Estimates for ideal, clean interfaces

ThN (100)/ZrB₁₂ (100) by surrogate r2SCAN+rVV10 → work of separation 3.63 J/m²
Pm-3m HoTl(110) on Fm-3m Ir(100) by surrogate r2SCAN+rVV10 → work of separation 4.48 J/m²
LaPt₂ (110)/NbGa₃ (112) by surrogate r2SCAN+rVV10 → work of separation 2.78 J/m²
Pt (111)/Cr₃Si (100) by surrogate r2SCAN+rVV10 → work of separation 4.92 J/m²
LiTl (100)/Bi₂OS₂ (001) by surrogate r2SCAN+rVV10 (remark: this method failed a lab check: work of separation) → work of separation 0.76 J/m²
R-3c Ni3C(01-12) on Pnnm FeP2(001) by surrogate r2SCAN+rVV10 (remark: this method failed a lab check: work of separation) → work of separation 3.82 J/m²
V₈N (110)/cubic GaN (110) by surrogate r2SCAN+rVV10 (remark: this method failed a lab check: work of separation) → work of separation 3.29 J/m²
P63/mmc NiSb(10-10) on Pmc21 InGaN2(100) [wurtzite (11-20)] by surrogate r2SCAN+rVV10 (remark: this method failed a lab check: work of separation) → work of separation 1.61 J/m²